Compound, Symmetry, Theory, Predicted smallest same-k valence-to-conduction gap with SOC [eV]
O9 Ta3 Tl1, "P21/m, No. 11", ML-DFT-r2SCAN, 2.4
Fe(IO3)2, Pbca, ML-DFT-HSE06, 2.5
F6 Na2 Pb1, "C2/c, No. 15", ML-DFT-r2SCAN, 3.6
K3Bi2(NO3)2F7, C2/m, ML-DFT-r2SCAN, 3.6
Br2 Cl4 Cs2 Zr1, "I4/mmm, No. 139", ML-r2SCAN+rVV10, 3.5
Ba3 Ca3 Cs2 La2 Se10, "P-3m1, No. 164", ML-DFT-HSE06, 2.8
Ba1 Bi4 Te7, "P-3m1, No. 164", ML-DFT-HSE06, 0.1
Cl1 F5 Ge1 Rb2, "I4mm, No. 107", ML-DFT-HSE06, 6.6